Within ML-r²SCAN, rhombohedral HfNi3 intermetallic in R-3m is found to have a reflectance (450 nm) of 58.9 %.
Within ML-r²SCAN, YMgFePt in P4mm is found to have a reflectance (450 nm) of 52.0 %.
orthorhombic barium indium germanide (Ba3In8Ge3) in Immm was studied in ML-r²SCAN, where its reflectance (450 nm) equals 63.7 %.
Within ML-r²SCAN, tetragonal TaNi2Mo intermetallic in I4/mmm is found to have a reflectance (450 nm) of 55.9 %.
Within ML-r²SCAN, Hf4GaTe2S in P-6m2 is found to have a reflectance (450 nm) of 42.1 %.
Within ML-r²SCAN, monoclinic Sc6SnSe3S2 in C2/m is found to have a reflectance (450 nm) of 31.8 %.
Within ML-r²SCAN, cubic barium copper oxide (BaCuO3) in Pm-3m is found to have a reflectance (450 nm) of 40.8 %.
Within ML-r²SCAN, tetragonal platinum manganese antimonide (Pt2MnSb) in I4/mmm is found to have a reflectance (450 nm) of 55.9 %.
Within ML-r²SCAN, orthorhombic Sm3Ru intermetallic in Pnma is found to have a reflectance (450 nm) of 57.1 %.
BiRh2O5 in Pnma was studied in ML-r²SCAN, where its reflectance (450 nm) equals 30.1 %.
Within ML-r²SCAN, orthorhombic lanthanum zinc germanide (La4Zn5Ge6) in Cmc21 is found to have a reflectance (450 nm) of 54.0 %.
orthorhombic ordered Hf0.25Zr0.75 in Pmm2 was studied in ML-r²SCAN, where its reflectance (450 nm) equals 61.9 %.
ScPd5 in P6/mmm was studied in ML-r²SCAN, where its reflectance (450 nm) equals 59.1 %.
Within ML-r²SCAN, tetragonal MgPd6Ru2 intermetallic in P42/mnm is found to have a reflectance (450 nm) of 65.9 %.
Within ML-r²SCAN, tetragonal MgMnGa intermetallic in P4/nmm is found to have a reflectance (450 nm) of 53.9 %.
Within ML-r²SCAN, hexagonal strontium copper arsenide (SrCu2As3) in P6/mmm is found to have a reflectance (450 nm) of 45.9 %.
Within ML-r²SCAN, tetragonal Ta3Ti5Al2In18Ga12 in P4/mmm is found to have a reflectance (450 nm) of 61.8 %.
monoclinic YPt7Zn5 intermetallic in P2/m was studied in ML-r²SCAN, where its reflectance (450 nm) equals 53.8 %.
GaSeSb in R-3m was studied in ML-r2SCAN+rVV10, where its reflectance (450 nm) equals 36.5 %.
Within ML-r²SCAN, cubic BaMoIr4 intermetallic in F-43m is found to have a reflectance (450 nm) of 64.7 %.
Within ML-r2SCAN+rVV10, Ba2PdSn in R3m is found to have a reflectance (450 nm) of 30.4 %.
Within ML-r²SCAN, cubic HoCu4In intermetallic in F-43m is found to have a reflectance (450 nm) of 60.1 %.
Sr2Sc4Cu6Pt5Au3 in C2/m was studied in ML-r²SCAN, where its reflectance (450 nm) equals 47.4 %.
Within ML-r2SCAN+rVV10, AlSnSe2 in I4/mcm is found to have a reflectance (450 nm) of 27.4 %.
cubic ScCoRuTi intermetallic in F-43m was studied in ML-r²SCAN, where its reflectance (450 nm) equals 52.8 %.
Within ML-r²SCAN, trigonal ScMgCu2Ga2 intermetallic in P-3m1 is found to have a reflectance (450 nm) of 46.0 %.
orthorhombic ordered TaW0.75Mo0.25 in Pmmm was studied in ML-r²SCAN, where its reflectance (450 nm) equals 48.6 %.
orthorhombic vanadium manganese germanide (V6Mn5Ge) in Immm was studied in ML-r²SCAN, where its reflectance (450 nm) equals 49.3 %.
Within ML-r²SCAN, orthorhombic Mg3Pt2Ag intermetallic in Cmmm is found to have a reflectance (450 nm) of 61.2 %.
Within ML-r²SCAN, orthorhombic TiNiCoAl intermetallic in Pca21 is found to have a reflectance (450 nm) of 51.2 %.
rhombohedral platinum aluminum telluride (PtAlTe2) in R3m was studied in ML-r2SCAN+rVV10, where its reflectance (450 nm) equals 34.3 %.
triclinic CuGa6Al intermetallic in P-1 was studied in ML-r²SCAN, where its reflectance (450 nm) equals 80.0 %.